| Crystal | Space group | Case | Method | Remark | Result |
|---|---|---|---|---|---|
| ordered Mg₂Sn₀.₅Ge₀.₅ | No. 166 | P incorporated on the Ge sublattice, at the allowed chemical potentials that minimize its formation energy | ML-r²SCAN with HSE06 band edges | further charges may be stable | formation energy with Fermi level in mid gap 0.36 eV |
| PdNiCo₂(110) surface | No. 63 | - | ML-r2SCAN | - | work function 4.63 eV |
| RuGe₂(224̄3) surface | No. 180 | - | ML-r2SCAN | - | work function 4.61 eV |
| fcc copper | - | Ag at infinite dilution | ML-r2SCAN | - | heat of solution from its element 0.61 eV |
| Al0.875Ga0.125As0.0625Sb0.9375/Zn0.3125Cd0.6875Se on InAs(110) | - | - | ML-HSE06 + SOC | this method failed a lab check | electron barrier from the first layer into the second -1.17 eV |
| Ir (111)/single-layer α-In₂Se₃ (octahedral In down) junction | - | - | ML-r²SCAN+rVV10 with HSE06 band edges | this method failed a lab check | electron barrier -0.28 eV |
| Pt6RuZn | I41/amd | (110) surface | ML-r2SCAN | - | surface energy 1.98 J/m2 |
| Sr4Ac2Pb3O13 | P-43m | - | ML-r2SCAN | - | formation energy -2.35 eV/atom |
| Li5SbO5 | C2/c | (13-1) surface, from the bulk band edges | ML-r2SCAN | - | ionization potential 5.89 eV |
| InₓAl₁₋ₓAs (x = 0.5625)/Si₁₋ₓGeₓ (x = 0.71875) interface on Si₀.₆₅₆₂₅Ge₀.₃₄₃₇₅(001) | - | - | ML-HSE06 + SOC | this method failed a lab check | electron barrier from the first layer into the second 0.03 eV |
| Sr5Al2As6 | Pbam | (010) surface | ML-r²SCAN+rVV10 | - | ionization potential 2.14 eV |
| cubic Ba₂MgWO₆ (100) covered by monoclinic Nb₂Se₃ (101̄) | - | - | ML-r²SCAN+rVV10 with HSE06 band edges | this method failed a lab check | electron barrier 1.67 eV |